Estimated by a model fitted to DFT

crystal  theory  work of interfacial separation [J/m²]
fcc Pt(111)/cubic TiIr$_3$(111) junction  surrogate r2SCAN+rVV10  5.2
Im-3m Nb(100) on Fd-3m LaRu2(111)  surrogate r2SCAN+rVV10  3.6
hexagonal NbSi$_2$(0001)/B$_{27}$-TiB(210) junction  surrogate r2SCAN+rVV10  4.5
tetragonal AgIn$_5$Se$_8$(001)/cubic Ge(110) junction  surrogate r2SCAN+rVV10  0.6